Machine-learning estimates, not calculations

## P63/mmc Nb2AlC(0001) on Immm Sr2PdO3(001)
surrogate r²SCAN+rVV10 results
remark: this method failed a lab check: work of separation
work of separation: 2.76 J m-2

## ZrB2 (10-11)/CaI2 (0001) interface
surrogate r²SCAN+rVV10 results
remark: this method failed a lab check: work of separation
work of separation: 0.35 J m-2

## AlTi4N3 (0001)/Bi (01-12) interface
surrogate r²SCAN+rVV10 results
work of separation: 3.03 J m-2

## B6P (0001)/MgMoN2 (0001) interface
surrogate r²SCAN+rVV10 results
work of separation: 2.1 J m-2

## Ta2AlC (0001)/rhombohedral Al2O3 (0001) interface
surrogate r²SCAN+rVV10 results
remark: this method failed a lab check: work of separation
work of separation: 1.49 J m-2

## Fm-3m HfN(100) on I4/mmm NbGa3(001)
surrogate r²SCAN+rVV10 results
work of separation: 2.32 J m-2

## CrO2 (100)/RuB2 (100) interface
surrogate r²SCAN+rVV10 results
work of separation: 2.63 J m-2

## FeAl6 (100)/CrO2 (100) interface
surrogate r²SCAN+rVV10 results
work of separation: 2.45 J m-2